Surrogate-model predictions

{"formula": "Hf2Si(101) [I4/mcm] on a Ga2Te5(100) [I4/m] substrate", "xc": "surrogate r2SCAN+rVV10", "remark": "this method failed a lab check: work of separation", "work of separation [J/m²]": 2.2}
{"formula": "Y2C(0001) [R-3m] on a Cu2GeTe3(101) [Imm2] substrate", "xc": "surrogate r2SCAN+rVV10", "work of separation [J/m²]": 2.2}
{"formula": "Co(10-11) [P63/mmc] on a TiTc(110) [Pm-3m] substrate", "xc": "surrogate r2SCAN+rVV10", "work of separation [J/m²]": 4.9}
{"formula": "Pnma TiSi(001) on Cmcm NbB(001)", "xc": "surrogate r2SCAN+rVV10", "work of separation [J/m²]": 3.6}